Values estimated by a neural network for known or invented materials (not first-principles results).

ML-r²SCAN+rVV10 run on Sr4As2Te in I4_1/amd finished: estimated least direct gap with spin-orbit coupling = 1.3 eV
ML-r²SCAN+rVV10 run on ScSi (010) (Cmcm)/ScRh3 (111) (Pm-3m) stack finished: contact potential = -1.7 eV
ML-r2SCAN meta-GGA run on Ta3Mg in R3m, neutral Ta vacancy, Ta-rich finished: unrelaxed formation energy = 3.0 eV
ML-r²SCAN+rVV10 with HSE06 band edges run on ScNiSb (110) (F-43m)/In4Sn3O12 (001) (P-1) heterojunction finished: conduction offset (film less substrate) = 0.9 eV
ML-r2SCAN meta-GGA run on Mn2Pt8P in P4/mmm finished: resistivity times mean free path along worst axis = 14 ×10⁻¹⁶ Ω m²
ML-r2SCAN meta-GGA run on SrSn(PO4)2 in Cm finished: estimated gap slope with log volume = -4.5 eV
ML-r²SCAN+U shifted to the HSE06 gap run on MgFe2CoW2O10 in I-4m2 finished: refractive index at 589 nm = 2.3
ML-r²SCAN+rVV10 run on Ti2NbIn6 in C2/m finished: elastic constant (C44) = 53 GPa